Formula & Theory & Remark & Valence offset (film less substrate) [eV] \\
\hline
P21/c XeF3(010) on 4H SiC(11-20) & ML-r2SCAN+rVV10 with HSE06 band edges & - & -0.72 \\
NaErS2(10-14)/hexagonal GaN(11-20) heterojunction & ML-r2SCAN+rVV10 with HSE06 band edges & 4f levels left out & -0.23 \\
R-3m Sb2Te2Se(0001) on I-42m Cu2WS4(001), fit 2 & ML-r2SCAN+rVV10 with HSE06 band edges & - & 1.58 \\
MgSe2(110)/ilmenite-type CaSnO3(0001) heterojunction & ML-r2SCAN+rVV10 with HSE06 band edges & - & 1.79 \\